- SeOF2 [P21], (100) slab, from the bulk band edges: ML-DFT-r2SCAN EA 3.26 eV
- Be2Co2FeSi [P-3m1]: ML-DFT-r2SCAN dip reflectance 45.1 %
- Cs3Na2Br5 [Immm]: ML-r2SCAN+rVV10 shifted to the HSE06 gap static index of refraction (electronic only) 1.66
- Ga2GeTe6 [C2/c]: ML-r2SCAN + SOC linear-in-k valence-band spin-splitting parameter 0.0000 eV Å
- Ba3LuMoO7 [P-1]: ML-HSE06, on the structure from r2SCAN+U, of the electrons alone, at long wavelengths linear birefringence 0.037
- MoInO4F [P21/c]: ML-DFT-r2SCAN Poisson ratio 0.302
- CuAg2AsS4 [I-4], at a temperature of 300 K: ML-DFT-r2SCAN wavenumber below which vibrational modes carry 90% of the heat current 129 cm^-1
- Pd2Zr3Ge4 [C2/m]: ML-DFT-r2SCAN mass per unit volume 8.11 g/cm3
- PCuSb2 [P-3m1]: ML-DFT-r2SCAN transport spin polarization 13 %
- Ti4Gd4SeS3O10 [I4/mmm]: ML-DFT-r2SCAN linear birefringence 0.110
- Cd4I3Cl [Cmm2]: ML-DFT-HSE06 estimated smallest direct gap 2.09 eV
- Ir2Co2InY4Cs [Cm]: ML-DFT-r2SCAN absorption cross section per particle volume (C_abs/V) for a small sphere immersed in water, 400 to 700 nm 16.8 μm²/μm³
- Li12H20O4 [P21]: ML-r2SCAN+rVV10 mass per unit volume 1.31 g/cm3
- CuCoSc2LaSb6 [I4/mmm]: ML-DFT-r2SCAN estimated E_gap with SO coupling 0.00 eV
- ZrK2TeO6 [P3221]: ML-DD-r2SCANH with spin-orbit coupling excess of the smallest direct bandgap over the fundamental bandgap at the DD-r2SCANH level 0.032 eV
- MnRuTm [F-43m]: ML-DFT-r2SCAN θD (from mean phonon frequency) 263 K
- Al2NaTlBr8 [R-3]: ML-r2SCAN+rVV10 shifted to the HSE06 gap static index of refraction (electronic only) 1.83
- Mg4Al2S6O25 [P-3]: ML-DFT-r2SCAN band-gap shift per unit pressure 74 meV/GPa
- HoEu2AsO6 [P21/c]: ML-DFT-r2SCAN energy separation to the next conduction band of the same spin 0.22 eV
- PtAgGaTa3Se8 [P4mm]: ML-r2SCAN+rVV10 D(EF) 0.366 per eV per atom
- In8AsHf4Sb3 [R-3m]: ML-r2SCAN+rVV10 vt 1.92 km/s
- La4Cu10Si7Pt [F-43m]: ML-DFT-r2SCAN lowest-energy plasmon 14.3 eV
- V2HfO5 [Pmn21]: ML-r2SCAN+U shifted to the HSE06 gap photon energy at which the direct absorption coefficient reaches 10 μm⁻¹ 2.89 eV
- Pt5Pd2Mg [I4/mmm]: ML-DFT-r2SCAN estimated E_gap with SO coupling 0.00 eV